A fitted model's guesses for possibly hypothetical materials.

formula; space group; method; daylight transmission at 10 nm thickness [%]
Mg2Pd3Ag; Cmmm; ML-DFT (r2SCAN); 33.2
Cu₆MgZn₅; Cmmm; ML-DFT (r2SCAN); 57.4